Surrogate-model predictions

Q: What does surrogate HSE06 give for a nearest-neighbor pair of a beryllium atom at an interstitial site and a Lu_Hf substitution in HfZrO4 in Pc (an ordered alloy) (remark: shallow levels aren't counted)?
A: The energy of the -1/-3 transition below the conduction band bottom is 0.17 eV.